Machine-learning estimates, not calculations

MgPdF6(0001) with a ZnO(10-10) overlayer by ML-r2SCAN+rVV10 => work of separation 1.06 J/m²
BaAgSb(11-20) with a Pd(111) overlayer by ML-r2SCAN+rVV10 (remark: this method failed a lab check: work of separation) => work of separation 2.43 J/m²